According to an ML model of the study of a defect (r²SCAN, against HSE06's band edges), substitutional Tm on the Cd site in tetragonal Cd2SnSiP4 in I-4 (remark: further charges may be stable) has a ΔEf of the defect at midgap under optimal growth conditions for its formation of 1.48 eV.
At the ML-r²SCAN with HSE06 band edges level, Sc on the Se site in trigonal Sc2Ge2SeS4 in P-3m1 (growth conditions giving the lowest defect formation energy) (remark: further charges may be stable) shows an E_form (EF at midgap) of 3.02 eV.
According to ML-r²SCAN with HSE06 band edges, Pm on Ca's site in Ca3B2N4 in Pnnm (in the growth that favours it most) (remark: further charges may be stable) has an E_form (EF at midgap) of -0.36 eV.
According to ML-r²SCAN with HSE06 band edges, interstitial Te in Ca5Te3S2 in I-4m2 (in the growth that favours it most) (remark: further charges may be stable) has an E_form (EF at midgap) of 1.49 eV.
According to ML-r²SCAN with HSE06 band edges, a K vacancy defect in tetragonal KCu2AsS4 in I-42m (growth conditions giving the lowest defect formation energy) (remark: further charges may be stable) has an E_form (EF at midgap) of 0.19 eV.
At the ML-r²SCAN with HSE06 band edges level, Ti vacancy in Ca6TiO8 in Fm-3m (in the growth that favours it most) (remark: further charges may be stable) shows an E_form (EF at midgap) of 4.56 eV.
At the ML-r²SCAN+rVV10 with HSE06 band edges level, substitutional Si on the Ga site in cubic In3GaAs4 in P-43m (growth conditions giving the lowest defect formation energy) (remark: further charges may be stable) shows an E_form (EF at midgap) of -0.01 eV.
According to ML-r²SCAN+rVV10 with HSE06 band edges, substitutional Zn on the In site in tetragonal Cu2InAlTe4 in I-4 (growth conditions giving the lowest defect formation energy) (remark: further charges may be stable) has an E_form (EF at midgap) of -0.26 eV.
According to ML-r²SCAN with HSE06 band edges, substitutional Pt on the Ge site in monoclinic GeSnSi2O7 in C2 (growth conditions giving the lowest defect formation energy) (remark: further charges may be stable) has an E_form (EF at midgap) of 2.31 eV.
According to ML-r²SCAN with HSE06 band edges, a native Zr interstitial in orthorhombic Y2ZrO5 in Amm2 (growth conditions giving the lowest defect formation energy) (remark: further charges may be stable) has an E_form (EF at midgap) of -1.77 eV.
At the ML-r²SCAN+rVV10 with HSE06 band edges level, Se on the Ac site in monoclinic Rb2AcUSe4 in P2/m (growth conditions giving the lowest defect formation energy) (remark: further charges may be stable) shows an E_form (EF at midgap) of 1.67 eV.
At the ML model of the study of a defect (r²SCAN, against HSE06's band edges) level, a H interstitial in hexagonal SiC in P6_3mc (remark: further charges may be stable) shows a ΔEf of the defect at midgap under optimal growth conditions for its formation of 3.01 eV.